Estimated by a model fitted to DFT

Compound; Symmetry; System; Functional; Remark; Result
HfZrO4; Pc; nearest-neighbour pair of a single Ge atom replacing Hf and Ga substituting for Hf, an ordered alloy; estimated HSE06; shallow levels aren't counted; +2/+1 level below the conduction band minimum 5.14 eV
β-Si3N4; -; complex of one Na atom in an interstitial position and the Al_Si substitutional defect at nearest-neighbour separation; surrogate HSE06; -; binding energy (Fermi level at mid-gap) 0.75 eV
CoSi2; Fm-3m; P_Co-V_Co pair, fluorite-type; ML-estimated r2SCAN; -; activation energy for migration 2.9 eV
wurtzite GaN; P63mc; Ta on the Ga sublattice and substitutional Ge on the Ga site side by side; surrogate HSE06; -; binding energy of the pair in charge state +3 -0.88 eV
hexagonal La2O3; -; Cu_La substitutional defect directly beside an interstitial Co atom; surrogate HSE06; -; binding energy of the -1 complex 1.25 eV
silicon; -; Pt_Si-Cl_i pair; surrogate HSE06; shallow levels aren't counted; ε(0/-1) − E_V 0.93 eV
α-quartz SiO2; -; Na on Si's site next to Si on O's site; ML-predicted HSE06; shallow levels aren't counted; position of the -1/-3 level above the VBM 6.35 eV
cubic In2O3; -; complex of substitutional cadmium on the indium sublattice and silicon at an oxygen site; surrogate HSE06; -; Fermi-level-dependent binding energy at the conduction band's bottom 0.53 eV
zinc-blende ZnS; -; nearest-neighbor pair of a Be interstitial and a Mg_Zn substitution; ML-estimated HSE06; shallow levels aren't counted; (+2/0) level measured from the valence band maximum 2.49 eV
zinc-blende SiC; -; B replacing a C atom next to Li at a Si site; surrogate HSE06; -; binding energy of the pair in charge state 0 1.85 eV
B4 ZnO; -; B_Zn-C_Zn complex; surrogate HSE06; -; binding energy (positive if they attract) (Fermi level at mid-gap) -0.02 eV
β-Ga2O3; -; nearest-neighbor pair of chlorine at an oxygen site and boron at a gallium site; ML-HSE06; -; stabilization energy of the pair in B_Ga(+1) + Cl_O(+1) → B_Ga–Cl_O(+2) 0.39 eV
cubic BN; -; K on B's site next to a vacancy of B; ML-HSE06; -; stabilization energy of the pair in K_B(-2) + v_B(-1) → K_B–v_B(-3) 1.75 eV
HfO2; Pca21; complex of a magnesium atom occupying a hafnium site and selenium in place of one oxygen atom; ML-HSE06; -; binding energy (positive if they attract) (Mg_Hf(0) + Se_O(+4) → Mg_Hf–Se_O(+4)) 3.85 eV
zircon, ZrSiO4; -; nearest-neighbor pair of magnesium replacing a silicon atom and a Ga_Zr substitution; estimated HSE06; -; association energy for Ga_Zr(-1) + Mg_Si(-2) → Ga_Zr–Mg_Si(-3) -0.36 eV
θ-Al2O3; -; nearest-neighbour configuration of Mn at a site normally held by Al and the F_O substitutional defect; ML-HSE06; shallow levels aren't counted; +2/+1 charge-state transition energy above the VBM 1.09 eV